Estimates for ideal, clean interfaces

Formula & Method & Remark & Work of separation [J m⁻²] \\
\hline
Fm-3m TbAs(100) on Cmcm VB(010) & ML-estimated r²SCAN+rVV10 & - & 2.99 \\
Cu$_{3}$Ge(001) [Pmmn] deposited on Li$_{2}$S(111) [Fm$\bar{3}$m] & ML-estimated r²SCAN+rVV10 & this method failed a lab check: work of separation & 0.63 \\